Estimates from a network trained on simulations for possibly hypothetical materials:

Crystal	Space group	Case	Method	Remark	Result
non-crystalline Si26.7Mg7.2Y2.2O63.9	-	-	ML-r2SCAN with HSE06's shift	a learned potential made the glass; this method failed a lab check	estimated Tauc gap 6.59 eV
non-crystalline GaGeSeS (atomic ratio Ga:Ge:Se:S = 14:40:17:29)	-	-	ML-r2SCAN+D3	a learned potential made the glass	ΔEf -0.23 eV per atom
NiCo3Zn8V8O32	#15	-	ML-r2SCAN+U	-	estimated E_gap 2.30 eV
Bi3Ag4Zr17As5	#191	-	ML-DFT-r2SCAN	-	estimated E_gap 0.00 eV
GaCo2Sc	#71	-	ML-DFT-r2SCAN	-	elastic shear modulus 61 GPa
Ti7Hf2KC9	#123	-	ML-DFT-r2SCAN	-	elastic shear modulus 103 GPa
ThCr2NaO8	#119	-	ML-r2SCAN+U+rVV10 and HSE06	-	static εr 11.4
Fd-3m C(100) on C2/c Nb2O5(100)	-	-	ML-r2SCAN+rVV10 with HSE06 band edges	-	valence band step from the substrate to the film 2.50 eV
C6H6ClCuNO3	P21/c	-	ML-r2SCAN+rVV10	-	elastic shear modulus 9.0 GPa
Al2ZnAs2Te	#29	-	ML-DFT-HSE06	-	high-frequency dielectric constant 8.1
Eu(CH3SN)2(HCS2)3	C2	-	ML-DFT-r2SCAN	without LO-TO splitting	highest optical phonon frequency at Γ 3344 cm⁻¹
IrTaGeSi3	#99	(102) slab	ML-DFT-PBEsol	-	surface energy per unit area 1.82 J/m^2
non-crystalline Hf29Si2.3Zr2O66.7	-	-	ML-r2SCAN+rVV10	a learned potential made the glass	density ρ 8.78 g/cm3
ZrCaF6	#67	Zr_i	ML-DFT-HSE06	further charges may be stable	charge-state transition level (+/0) referenced to the VBM 7.65 eV
Pb2SeBr2	#164	(10-10) slab	ML-r2SCAN+rVV10	-	surface energy per unit area 0.29 J/m^2
AgTe2F11	#46	-	ML-r2SCAN and HSE06	-	static εr 6.11
MnSi2Ge2O8	P-1	-	ML-r2SCAN+U	-	bulk modulus B 73 GPa
Ca3Rh5	#166	-	ML-DFT-r2SCAN	-	estimated E_gap 0.00 eV
ZrTi3C4	Pm-3m	(100) surface	ML-DFT-r2SCAN	-	ΔE_F* (r2SCAN) -0.66 eV
GeO2(0001) (quartz type) covered by Cr(110)	-	-	ML-r2SCAN+rVV10 with HSE06 band edges	-	Schottky barrier to the conduction band 0.93 eV
IrAlF6	#148	-	ML-DFT-r2SCAN	without LO-TO splitting	highest optical phonon frequency at Γ 670 cm⁻¹
Ti16Hf8Ba3B6C16N8	#99	-	ML-DFT-r2SCAN	-	enthalpy of formation -1.18 eV per atom
Sc2MnO4	#227	-	ML-r2SCAN, quasi-harmonic to first order	-	mean linear thermal expansion coefficient at 300 K from r2SCAN 6.5 10⁻⁶/K
SrSnC2O6	#176	-	ML-r2SCAN+U, with HSE06's ε∞	-	static εr 15.3
MnLiO2	#59	V_Li×, Li-rich	ML-DFT-r2SCAN	-	E_form 3.41 eV
BeCl2	Ibam	Pt on Be's site	ML-r2SCAN+rVV10 with HSE06 band edges	further charges may be stable	charge-state transition level (0/-) referenced to the VBM 5.05 eV
ZnMg3	I4/mmm	(101) surface	ML-DFT-r2SCAN	-	E_vac − EF 3.75 eV
C17H13N	#139	-	ML-r2SCAN+rVV10	-	enthalpy of formation 0.06 eV per atom
Nb5VIr6	Fddd	-	ML-DFT-r2SCAN	-	enthalpy of formation -0.58 eV per atom
LiFrCO3	#14	(112) slab, from the bulk band edges	ML-DFT-r2SCAN	-	E_vac − E_VBM 5.01 eV
LaInO3–BiLuO3 heterointerface, pseudomorphic on YInO3(001)	-	-	an ML model of a dielectric-dependent hybrid + spin-orbit coupling	this method failed a lab check	valence band step from the second layer to the first layer -0.87 eV
CdAl2Po3	I4/mmm	(001) surface	ML-r2SCAN+rVV10	-	surface energy per unit area 0.23 J/m^2